# Approximate values from a learned model for materials that may not exist (not simulated directly)

- amorphous Hf42Zn29Sb24Ga5 oxide: ML-r2SCAN+rVV10 (remark: a learned potential made the glass) mass density (ρ) 7.45 g/cm3
- non-crystalline hafnium tantalum zinc oxynitride (Hf0.37Ta0.34Zn0.29O1.391N0.326): ML-r2SCAN+rVV10 (remark: a learned potential made the glass) mass density (ρ) 8.50 g/cm3
- a-Fe0.58Co0.21P0.11B0.1: ML-r2SCAN (remark: a learned potential made the glass) mass density (ρ) 7.43 g/cm3
- non-crystalline Mg0.69Lu0.31O1.15: ML-r2SCAN+rVV10 (remark: a learned potential made the glass) mass density (ρ) 5.48 g/cm3
- non-crystalline Se0.68Ge0.17S0.15: ML-r2SCAN+rVV10 (remark: a learned potential made the glass) mass density (ρ) 3.86 g/cm3
- amorphous 95.8SiO2-4.2Ta2O5 (mol%): ML-r2SCAN+rVV10 (remark: a learned potential made the glass) mass density (ρ) 2.63 g/cm3
- non-crystalline Ca0.27Na0.25Al0.25Si0.23O1.23: ML-r2SCAN+rVV10 (remark: a learned potential made the glass) mass density (ρ) 2.71 g/cm3
- amorphous La47Hf40Zr13 oxide: ML-r2SCAN+rVV10 (remark: a learned potential made the glass) mass density (ρ) 7.32 g/cm3
- non-crystalline Se0.69Si0.24As0.07: ML-r2SCAN+rVV10 (remark: a learned potential made the glass) mass density (ρ) 3.52 g/cm3
- amorphous Zn68Ge17W10P5 oxide: ML-r2SCAN+rVV10 (remark: a learned potential made the glass) mass density (ρ) 5.43 g/cm3
- non-crystalline Mg0.54La0.46O1.23: ML-r2SCAN+rVV10 (remark: a learned potential made the glass) mass density (ρ) 4.98 g/cm3
- non-crystalline Ta0.82La0.18O2.32: ML-r2SCAN+rVV10 (remark: a learned potential made the glass) mass density (ρ) 7.44 g/cm3
- non-crystalline In0.58La0.42Ox: ML-r2SCAN+rVV10 (remark: a learned potential made the glass) mass density (ρ) 6.53 g/cm3
- non-crystalline yttrium hafnium oxynitride (Y0.68Hf0.32O0.973N0.458): ML-r2SCAN+rVV10 (remark: a learned potential made the glass) mass density (ρ) 6.56 g/cm3
- amorphous In68Mg27Mo5 oxide: ML-r2SCAN+rVV10 (remark: a learned potential made the glass) mass density (ρ) 6.09 g/cm3
- non-crystalline Mg0.49Si0.43Zr0.08O1.51: ML-r2SCAN+rVV10 (remark: a learned potential made the glass) mass density (ρ) 3.04 g/cm3
- non-crystalline Nb0.76B0.24O2.26: ML-r2SCAN+rVV10 (remark: a learned potential made the glass) mass density (ρ) 3.77 g/cm3
- non-crystalline Zn0.56Hf0.19Al0.15In0.1O1.31: ML-r2SCAN+rVV10 (remark: a learned potential made the glass) mass density (ρ) 6.31 g/cm3
- non-crystalline Ge0.48S0.44Sn0.08: ML-r2SCAN+rVV10 (remark: a learned potential made the glass) mass density (ρ) 4.10 g/cm3
- non-crystalline P0.54Te0.33S0.13: ML-r2SCAN+rVV10 (remark: a learned potential made the glass) mass density (ρ) 3.95 g/cm3
- non-crystalline Al0.78Ba0.15Si0.07O1.46: ML-r2SCAN+rVV10 (remark: a learned potential made the glass) mass density (ρ) 3.46 g/cm3
- non-crystalline Ge0.52Te0.27As0.21: ML-r2SCAN+rVV10 (remark: a learned potential made the glass) mass density (ρ) 5.34 g/cm3
- non-crystalline Se0.46Ge0.31Te0.23: ML-r2SCAN+rVV10 (remark: a learned potential made the glass) mass density (ρ) 4.60 g/cm3
- non-crystalline Ga0.58Al0.36In0.06Ox: ML-r2SCAN+rVV10 (remark: a learned potential made the glass) mass density (ρ) 4.65 g/cm3